Properties predicted by machine learning for known or invented materials

ML-r2SCAN+rVV10 with HSE06 band edges run on Pbcn Rh2O3(100) on Pcca BiGaO3(001) finished: valence band offset of Rh2O3 with respect to BiGaO3 = 0.55 eV
ML-r2SCAN+rVV10 with HSE06 band edges run on R-3m CdCN2(11-20) on Fm-3m ScN(100) finished: valence band offset of CdCN2 with respect to ScN = -1.16 eV